compound, symmetry, method, E [GPa]
Ca6Co3RuO12, R32, ML-r²SCAN+U, 170